Task: estimate the ML-r2SCAN+rVV10 result for a film of Fe(110) on ReB$_2$(10−10) (remark: this method failed a lab check).
Answer: reversible work per unit area to separate the interface into two free surfaces 5.10 J m-2

Task: estimate the ML-PBEsol result for tantalum germanide (Ta$_3$Ge) in No. 86.
Answer: estimated bandgap 0.00 eV